Values estimated by a neural network for known or invented materials (not simulated directly)

With ML-r²SCAN+rVV10, we obtain for MgCdGe2As4 (I-4) a phonon contribution to the Helmholtz free energy (T = 600 K) of -159 meV atom⁻¹.

With ML-DFT-r2SCAN, we obtain for orthorhombic BaNiS₄Sc₂ (Cmcm) a phonon contribution to the Helmholtz free energy (T = 600 K) of -128 meV atom⁻¹.

With ML-DFT-r2SCAN, we obtain for rhombohedral LaN₃W (R3) a phonon contribution to the Helmholtz free energy (T = 600 K) of -59 meV atom⁻¹.

Calculations on Sr5(AsS4)3Br (P63/m) with ML-DFT-r2SCAN yield a phonon contribution to the Helmholtz free energy (T = 600 K) of -158 meV atom⁻¹.

With ML-DFT-r2SCAN, we obtain for orthorhombic In₄IrLa (Pmma) a phonon contribution to the Helmholtz free energy (T = 600 K) of -225 meV atom⁻¹.

With ML-DFT-r2SCAN, we obtain for triclinic Ag₂Ga₇Ge₃InS₁₆ (P-1) a phonon contribution to the Helmholtz free energy (T = 600 K) of -142 meV atom⁻¹.

With ML-DFT-r2SCAN, we obtain for Ho(TeO3)F (Pnma) a phonon contribution to the Helmholtz free energy (T = 600 K) of -88 meV atom⁻¹.

With ML-DFT-r2SCAN, we obtain for tetragonal BrIn₂O₄Tb (P4/mmm) a phonon contribution to the Helmholtz free energy (T = 600 K) of -95 meV atom⁻¹.

Calculations on orthorhombic Al₂CaS₄ (Cccm) with ML-r²SCAN+rVV10 yield a phonon contribution to the Helmholtz free energy (T = 600 K) of -96 meV atom⁻¹.

With ML-r²SCAN+rVV10, we obtain for triclinic AlAs₄CuSn₂ (P-1) a phonon contribution to the Helmholtz free energy (T = 600 K) of -161 meV atom⁻¹.

With ML-DFT-r2SCAN, we obtain for rhombohedral S₁₀Te₃Ti₉ (R-3) a phonon contribution to the Helmholtz free energy (T = 600 K) of -114 meV atom⁻¹.

With ML-DFT-r2SCAN, we obtain for cubic Hf₂O₇Sm₂ (Fd-3m) a phonon contribution to the Helmholtz free energy (T = 600 K) of -75 meV atom⁻¹.

With ML-DFT-r2SCAN, we obtain for tetragonal Ag₂Si₂Sr (I4/mmm) a phonon contribution to the Helmholtz free energy (T = 600 K) of -168 meV atom⁻¹.

Calculations on Mg2SnO4 (Imma) with ML-DFT-r2SCAN yield a phonon contribution to the Helmholtz free energy (T = 600 K) of -20 meV atom⁻¹.

Calculations on tetragonal FLaO (P4/nmm) with ML-DFT-r2SCAN yield a phonon contribution to the Helmholtz free energy (T = 600 K) of -99 meV atom⁻¹.

Calculations on K2RuAs2 (Cmcm) with ML-r²SCAN+rVV10 yield a phonon contribution to the Helmholtz free energy (T = 600 K) of -195 meV atom⁻¹.

With ML-r²SCAN+rVV10, we obtain for tetragonal La₂Se₄Sr (I-42d) a phonon contribution to the Helmholtz free energy (T = 600 K) of -201 meV atom⁻¹.

With ML-DFT-r2SCAN, we obtain for orthorhombic AlGaO₈P₂ (Pnma) a phonon contribution to the Helmholtz free energy (T = 600 K) of 17 meV atom⁻¹.

With ML-DFT-r2SCAN, we obtain for tetragonal H₆NaNiPd (I-4) a phonon contribution to the Helmholtz free energy (T = 600 K) of 58 meV atom⁻¹.

Calculations on monoclinic GaI₃In (P2₁) with ML-r²SCAN+rVV10 yield a phonon contribution to the Helmholtz free energy (T = 600 K) of -294 meV atom⁻¹.

With ML-r²SCAN+rVV10, we obtain for orthorhombic GeO₃Pd₃S₆Zr (Pnma) a phonon contribution to the Helmholtz free energy (T = 600 K) of -89 meV atom⁻¹.

With ML-DFT-r2SCAN, we obtain for monoclinic O₅Pb₂Se (C2/c) a phonon contribution to the Helmholtz free energy (T = 600 K) of -111 meV atom⁻¹.

With ML-DFT-r2SCAN, we obtain for KTbGdV4Cu3O15 (C2/c) a phonon contribution to the Helmholtz free energy (T = 600 K) of -68 meV atom⁻¹.

With ML-DFT-r2SCAN, we obtain for Er2GeO5 (C2/c) a phonon contribution to the Helmholtz free energy (T = 600 K) of -59 meV atom⁻¹.